Surrogate-model predictions

crystal, system, method, result
HfO2, "interstitial S atom carrying total charge 0, polar orthorhombic", ML-estimated r2SCAN, migration barrier 0.93 eV
4H-SiC, extra Fe atom between lattice sites adjacent to the Si-on-C substitution, ML-predicted HSE06, binding energy associated with Si_C(0) + Fe_i(+1) → Si_C–Fe_i(+1) 0.55 eV